A fitted model's guesses for real and hypothetical materials (not first-principles results):

| Formula | Symmetry | Case | Method | Remark | Transition level ε(+/0) measured from the VBM [eV] |
|---|---|---|---|---|---|
| AgAsTeO6 | P-31c | C on As's site | ML-HSE06 | further charges may be stable | 0.01 |
| cubic La3FeO6 | Ia-3 | missing O atom | ML-DD-RSH-CAM | further charges may be stable | 4.20 |